## Ta₉SbO₂₅ in I-4, #82
ML-r²SCAN results
longitudinal piezoelectric d constant maximised over direction: 1.3 pC/N

## FeGaTiO5 in Cmc21
ML-r2SCAN+U and HSE06 results
longitudinal piezoelectric d constant maximised over direction: 1.7 pC/N

## LuGa₂N₃ in Cmc2₁, #36
ML-r²SCAN results
longitudinal piezoelectric d constant maximised over direction: 5.4 pC/N

## GaHfMoO6 in P42nm
ML-r2SCAN+U and HSE06 results
longitudinal piezoelectric d constant maximised over direction: 2.4 pC/N

## S4Br2O15 in P1
ML-r2SCAN+rVV10 and r2SCAN results
longitudinal piezoelectric d constant maximised over direction: 6.3 pC/N

## CdLaPSe in R3m, #160
ML-r2SCAN+rVV10 and r2SCAN results
longitudinal piezoelectric d constant maximised over direction: 4.8 pC/N

## MnMgTi₂O₆ in P1, #1
ML-PBEsol+U results
longitudinal piezoelectric d constant maximised over direction: 2.9 pC/N

## Ag₂CdSiSe₄ in Pmn2₁, #31
ML-r²SCAN results
longitudinal piezoelectric d constant maximised over direction: 8.2 pC/N